Crystal  Theory  Remark  Static dielectric constant
amorphous In-Hf-Zn-O (cation ratio In:Hf:Zn = 72:16:12)  ML-DFT-r2SCAN  a learned potential made the glass  16.9
amorphous Ta-La-O (cation ratio Ta:La = 87:13)  ML-DFT-r2SCAN  a learned potential made the glass  19.4
amorphous Ge-Te-As-Se (21 at.% Te, 16 at.% As and 16 at.% Se, balance Ge)  ML-DFT-r2SCAN  a learned potential made the glass  23.6
amorphous Ta37Sc36Al27 oxide  ML-DFT-r2SCAN  a learned potential made the glass  16.6